According to ML-r²SCAN+rVV10, Na₃PtI [P6̄m2, No. 187] has a modulus of rigidity (G) of 11.1 GPa.
At the ML-HSE06 + spin-orbit coupling level, an InP/Ga₀.₅₆₂₅In₀.₄₃₇₅As heterostructure on GaSb(001) (remark: this method failed a lab check) shows an Ec(In₀.₄₃₇₅Ga₀.₅₆₂₅As) - Ec(InP) of -0.37 eV.